Provenance: each value below was estimated by a machine-learned model emulating the named method, and none was calculated or measured. Some random noise has been added.

The estimated HSE06 functional places the total binding energy (neutral cluster relative to all its separate neutral parts, positive if bound) for a vacancy with two Sb on neighbouring lattice sites in Ge at 3.03 eV.
Method: estimated HSE06; property: association energy (energy released on pairing, with all species neutral); structure: a defect pair in InP with the Hf_i defect next to the Ni interstitial; value: 1.0 eV.
With the estimated r2SCAN functional, the relaxed work of separation (impurity left on the energetically preferred surface) for the NiAl(110)/VSi-ended V3Si(001) (A15 structure) interface after the addition of Si impurities at 1.2e15 cm⁻² (remark: not checked against measurements) works out to 2.2 J/m².
In estimated HSE06, the total association energy (energy released when the vacancy and all dopants come together, all species neutral) associated with a complex of one vacancy and one Be and two Bi on adjoining lattice sites in germanium is 4.12 eV.
Our estimated r2SCAN estimate of the impurity-modified work of separation for the NiAl(110)/anti-CdI2-type Ta2C(01-12) interface after the addition of a sheet density of 2.9e14 B atoms per cm² (remark: not checked against measurements) is about 3.0 J/m².
Checked the estimated r2SCAN+rVV10 relaxed work of separation (cost per unit area of detaching the film, with the impurity on the more favourable face) for an overlayer of In(101) on TiSi(210) (FeB structure) with Mn at an areal density of 2.7 nm^-2 at the buried interface (remark: this method has passed no lab check, and failed one on pairs that react) and got about 1.8 J/m2.
This section concerns the Cr interstitial at an interface site in the Mo/Si(110) stack (remark: an idealized interface), whose dopant segregation energy (best interface site relative to the semiconductor interior, negative if the interface is preferred) in estimated r2SCAN is -2.7 eV.
If estimated r2SCAN is used for the N_i defect sitting between the Ga film and the Si(001) surface (remark: an idealized interface), the resulting segregation energy (minimum dopant energy over interface sites minus its energy within the semiconductor) is -1.2 eV.
Entry for zinc-blende GaAs with Se occupying one As site sitting right next to one Pt atom in an interstitial position: estimated HSE06 pair dissociation energy (energy needed to split the neutral pair into isolated neutral defects) = 0.63 eV.
Method: estimated HSE06; property: total binding energy (energy released on assembling the neutral cluster from isolated neutral defects); structure: a complex of one vacancy and one Te and one Ga on adjoining lattice sites in germanium; value: about 3.5 eV.
Result for one vanadium atom in place of a host Si atom paired with one Fe atom in place of a host Si atom at nearest-neighbour distance in silicon, estimated HSE06 level, defect binding energy (pair and separate parts all uncharged, positive means bound): 2.4 eV.
For the pair stabilization energy (energy saved by combining two neutral defects into a neutral complex) of interstitial Cr directly beside a single Zr atom replacing Ga in GaN (P63mc), estimated HSE06 yields about 0.8 eV.
For reference, the estimated r2SCAN+rVV10 relaxed work of separation (impurity left on the energetically preferred surface) for the Sn(100)/scheelite-type HfGeO4(001) boundary decorated with 4.3e14 atoms/cm² of B (remark: this method failed a lab check: a work of adhesion's change between two substrates) is 0.73 J/m².
For substitutional P on the Si site at the interface between Sc3In and Si(110) (remark: an idealized interface), estimated r2SCAN gives the dopant segregation energy as -1.1 eV.
Estimated segregation energy (final minus initial energy as the dopant leaves the semiconductor interior for the best interface site) for an interstitial Nb atom where Pt3In meets Si(110) (remark: an idealized interface) (estimated r2SCAN): about -2.7 eV.
Modelling Al at a site normally held by Si at an interface site in the BaGe/Si(001) stack (remark: an idealized interface) with estimated r2SCAN, one finds that the interface segregation energy (lowest-energy interface site minus semiconductor bulk site) is about -1.0 eV.
When an interface holding 4.4e14 atoms/cm² of N between W(110) and Sc2O3(110) (bixbyite structure) (remark: not checked against measurements) is treated with estimated r2SCAN, the work of adhesion (energy per area to part the interface into relaxed surfaces, leaving the impurity where the energy is lower) is 1.0 J/m².
